formula, space group, method, reflectance (650 nm) [%]
cubic Ca6Sr2RhPt, No. 225, ML-DFT (r2SCAN), 58.8
cubic Ba2Sr6Ir, No. 225, ML-DFT (r2SCAN), 54.2
tetragonal Ti5Mo4In, No. 123, ML-DFT (r2SCAN), 54.5
tetragonal LaRh4Zn8, No. 139, ML-DFT (r2SCAN), 55.0
orthorhombic Ti2Ta4Ge5, No. 72, ML-DFT (r2SCAN), 51.2
orthorhombic Sb2Cu2Au3, No. 42, ML-DFT (r2SCAN), 65.4
tetragonal PdRh3Ga2, No. 123, ML-DFT (r2SCAN), 60.1
Ge2Te2Se, Cmc21, ML-r2SCAN+rVV10, 46.7